A fitted model's guesses for possibly hypothetical materials:

Calculations on a neutral Pd vacancy in Pd1 Sc2 Se1 (Cmcm) (at the Pd-rich extreme) with ML-r2SCAN yield a formation enthalpy of 2.0 eV.
Calculations on a neutral Y vacancy in Cu2 Ga2 Sn3 Y12 (C2/m) (at the Y-rich extreme) with ML-r2SCAN yield a formation enthalpy of 1.3 eV.
Calculations on a neutral Ni vacancy in Ni9 Ti2 Zn1 (P4/mmm) (at the Ni-rich extreme) with ML-r2SCAN yield a formation enthalpy of 1.6 eV.
With ML-r2SCAN, we obtain for a neutral N vacancy in Ta32N3 (P2/m) (N-rich) a formation enthalpy of 3.5 eV.
With ML-r2SCAN+rVV10, we obtain for a neutral Pb vacancy in ordered CuGa0.5In0.5Pb2 (I-4) (at the Pb-rich extreme) a formation enthalpy of 0.8 eV.
Calculations on a neutral N vacancy in Ga4 N1 Sb3 (P-43m) (at the N-rich extreme) with ML-r2SCAN yield a formation enthalpy of 1.0 eV.
Calculations on a neutral vanadium vacancy in Al1 Fe1 V2 (I4/mmm) (at the V-rich extreme) with ML-r2SCAN yield a formation enthalpy of 2.1 eV.
Calculations on a neutral Se vacancy in K2 Np1 Sc2 Se6 (C2/m) (at the Se-rich extreme) with ML-r2SCAN yield a formation enthalpy of 3.7 eV.